At the ML-r²SCAN level, ScTaMn (P4/nmm) shows a daylight transmission at 10 nm thickness of 23.5 %.
At the ML-r²SCAN level, trigonal CaMgPd$_{2}$Al$_{2}$ (P$\bar{3}$m1, No. 164) shows a daylight transmission at 10 nm thickness of 42.9 %.
At the ML-r²SCAN level, rhombohedral La$_{2}$Y$_{2}$GaSi (R$\bar{3}$m, No. 166) shows a daylight transmission at 10 nm thickness of 23.6 %.
According to ML-r²SCAN, ZnSc4Se3 (Cmmm) has a daylight transmission at 10 nm thickness of 44.6 %.
At the ML-r²SCAN level, tetragonal Ba$_{2}$Au$_{4}$GaZn$_{3}$ (P$\bar{4}$m2, No. 115) shows a daylight transmission at 10 nm thickness of 26.1 %.
At the ML-r²SCAN level, trigonal Ca$_{3}$Zn$_{4}$Ag$_{8}$Pt$_{6}$ (P$\bar{3}$, No. 147) shows a daylight transmission at 10 nm thickness of 32.7 %.
According to ML-r²SCAN, tetragonal Ir$_{4}$Zn$_{2}$InSn (P4/mmm, No. 123) has a daylight transmission at 10 nm thickness of 26.4 %.
At the ML-r²SCAN+rVV10 level, monoclinic GeSb$_{2}$Te$_{5}$ (C2/m, No. 12) shows a daylight transmission at 10 nm thickness of 19.8 %.
According to ML-r²SCAN, hexagonal BrGaNi4Si2 (P-6m2) has a daylight transmission at 10 nm thickness of 32.4 %.
According to ML-r²SCAN, orthorhombic Se$_{2}$InGe (Pbcm, No. 57) has a daylight transmission at 10 nm thickness of 40.7 %.
At the ML-r²SCAN level, La2Pd3AuP4 (R-3m) shows a daylight transmission at 10 nm thickness of 31.4 %.
At the ML-r²SCAN level, tetragonal LaSn$_{2}$Si$_{2}$N (I4/mmm, No. 139) shows a daylight transmission at 10 nm thickness of 21.6 %.